Machine-learning estimates, not calculations

compound	method	work of separation W_sep [J m⁻²]
WSe2(0001)/AgBr(110) interface	ML-estimated r2SCAN+rVV10	0.39
NbGa3(101)/TiAl(101) interface	ML-estimated r2SCAN+rVV10	3.27